compound	symmetry	case	method	remark	result
CuBiCaS3	P2_1/m	Cu-site vacancy, in the growth limit that most favours this defect	ML-r2SCAN with HSE06 band edges	further charges may be stable	ΔHf (EF = E_VBM + Eg/2) -0.13 eV
BAs	F-43m	N atom occupying an As lattice site, in the growth limit that most favours this defect	ML-r2SCAN with HSE06 band edges	further charges may be stable	ΔHf (EF = E_VBM + Eg/2) 4.00 eV
YVO4	I41/a	In on V's site	an ML model of the study of a defect (r2SCAN, against HSE06's band edges)	further charges may be stable	defect formation energy E_f (EF at midgap, most favorable chemical potentials) 2.67 eV
NaCuBi2AsO7	P-1	As on O's site, in the growth that favours it most	ML-r2SCAN with HSE06 band edges	further charges may be stable	ΔHf (EF = E_VBM + Eg/2) 4.43 eV
CaSiO3	P21/c	interstitial H	an ML model of the study of a defect (r2SCAN, against HSE06's band edges)	further charges may be stable	defect formation energy E_f (EF at midgap, most favorable chemical potentials) 1.08 eV
RuPS	P21/c	F on S's site, in the growth that favours it most	ML-r2SCAN with HSE06 band edges	further charges may be stable	ΔHf (EF = E_VBM + Eg/2) 2.19 eV
Al3In2As5	C2	C atom occupying an As lattice site, in the growth limit that most favours this defect	ML-r2SCAN+rVV10 with HSE06 band edges	further charges may be stable	ΔHf (EF = E_VBM + Eg/2) 1.51 eV
MgTiO3	R-3	Nb on Ti's site, in the growth that favours it most	ML-r2SCAN with HSE06 band edges	further charges may be stable	ΔHf (EF = E_VBM + Eg/2) -0.65 eV
HfGeO4	I41/amd	interstitial Mg	an ML model of the study of a defect (r2SCAN, against HSE06's band edges)	further charges may be stable	defect formation energy E_f (EF at midgap, most favorable chemical potentials) 2.13 eV
InCuO2	P6_3/mmc	Cl atom occupying an O lattice site, in the growth limit that most favours this defect	ML-r2SCAN with HSE06 band edges	further charges may be stable	ΔHf (EF = E_VBM + Eg/2) 2.06 eV
PrOI	P4/nmm	I self-interstitial, in the growth limit that most favours this defect	ML-r2SCAN+rVV10 with HSE06 band edges	further charges may be stable	ΔHf (EF = E_VBM + Eg/2) 4.19 eV
Y2C3N6	C2/m	Sc at an interstitial site, in the growth limit that most favours this defect	ML-r2SCAN with HSE06 band edges	further charges may be stable	ΔHf (EF = E_VBM + Eg/2) 2.49 eV
HfO2	Pnma	Co atom occupying a Hf lattice site	an ML model of the study of a defect (r2SCAN, against HSE06's band edges)	further charges may be stable	defect formation energy E_f (EF at midgap, most favorable chemical potentials) 1.55 eV
Ag2CuTlMn3K2Se6	P1	Se on the Tl site, in the growth limit that most favours this defect	ML-r2SCAN+rVV10 with HSE06 band edges	further charges may be stable	ΔHf (EF = E_VBM + Eg/2) 1.09 eV
CaGeSiO5	C2/c	N atom occupying an O lattice site, in the growth limit that most favours this defect	ML-r2SCAN with HSE06 band edges	further charges may be stable	ΔHf (EF = E_VBM + Eg/2) 2.86 eV
ZnBaPF	P4/nmm	P on the F site, in the growth limit that most favours this defect	ML-r2SCAN with HSE06 band edges	further charges may be stable	ΔHf (EF = E_VBM + Eg/2) 3.12 eV
HgMgO2	R-3m	Li atom occupying a Mg lattice site	an ML model of the study of a defect (r2SCAN, against HSE06's band edges, with one trapped carrier's self-interaction removed)	further charges may be stable	defect formation energy E_f (EF at midgap, most favorable chemical potentials) 1.40 eV
AgBaSb	P6_3/mmc	Al atom occupying a Sb lattice site, in the growth limit that most favours this defect	ML-r2SCAN+rVV10 with HSE06 band edges	further charges may be stable	ΔHf (EF = E_VBM + Eg/2) 1.05 eV
Bi2O2Te	I4/mmm	H at an interstitial site	an ML model of the study of a defect (r2SCAN, against HSE06's band edges)	further charges may be stable	defect formation energy E_f (EF at midgap, most favorable chemical potentials) 1.24 eV
YCa4SbTe4	I4/m	Y on the Sb site, in the growth limit that most favours this defect	ML-r2SCAN+rVV10 with HSE06 band edges	further charges may be stable	ΔHf (EF = E_VBM + Eg/2) 2.09 eV
Ge4TeSe3	Pmn2_1	Sn atom occupying a Te lattice site	an ML model of the study of a defect (r2SCAN+rVV10, against HSE06's band edges)	further charges may be stable	defect formation energy E_f (EF at midgap, most favorable chemical potentials) 1.28 eV
MoSe2	P63/mmc	F on Se's site, in the growth that favours it most	ML-r2SCAN+rVV10 with HSE06 band edges	further charges may be stable	ΔHf (EF = E_VBM + Eg/2) 1.47 eV
PuSiSe3	P-31m	Se vacancy, in the growth that favours it most	ML-r2SCAN+rVV10 with HSE06 band edges	further charges may be stable	ΔHf (EF = E_VBM + Eg/2) 1.81 eV
YScO3	Ibca	Zr on Y's site, in the growth that favours it most	ML-r2SCAN with HSE06 band edges	further charges may be stable	ΔHf (EF = E_VBM + Eg/2) -1.67 eV
Mg2Ti3O8	P63mc	Li on Mg's site, in the growth that favours it most	ML-r2SCAN with HSE06 band edges	further charges may be stable	ΔHf (EF = E_VBM + Eg/2) 0.57 eV
cubic antiperovskite Mg3SbN	-	H at an interstitial site	an ML model of the study of a defect (r2SCAN+rVV10, against HSE06's band edges)	further charges may be stable	defect formation energy E_f (EF at midgap, most favorable chemical potentials) 1.49 eV
Ga2Cu2TeS3	C2	N atom occupying a S lattice site, in the growth limit that most favours this defect	ML-r2SCAN with HSE06 band edges	further charges may be stable	ΔHf (EF = E_VBM + Eg/2) 1.72 eV
InLaP2S6	P2_1	Zr atom occupying a La lattice site, in the growth limit that most favours this defect	ML-r2SCAN+rVV10 with HSE06 band edges	further charges may be stable	ΔHf (EF = E_VBM + Eg/2) 1.37 eV
In3GaAs4	P-43m	interstitial B	an ML model of the study of a defect (r2SCAN+rVV10, against HSE06's band edges)	further charges may be stable	defect formation energy E_f (EF at midgap, most favorable chemical potentials) 3.73 eV
Ba3Al4O9	P-1	Ni on Al's site, in the growth that favours it most	ML-r2SCAN with HSE06 band edges	further charges may be stable	ΔHf (EF = E_VBM + Eg/2) 0.85 eV
MgS	P6_3/mmc	S-site vacancy, in the growth limit that most favours this defect	ML-r2SCAN+rVV10 with HSE06 band edges	further charges may be stable	ΔHf (EF = E_VBM + Eg/2) 0.60 eV
Ta2Pd3Se8	Pbam	Ti on Ta's site, in the growth that favours it most	ML-r2SCAN with HSE06 band edges	further charges may be stable	ΔHf (EF = E_VBM + Eg/2) 0.41 eV